- cubic intermetallic LiMnAl₂ (Fm-3m): ML-DFT (r2SCAN) Fermi-level density of states 0.308 per eV per atom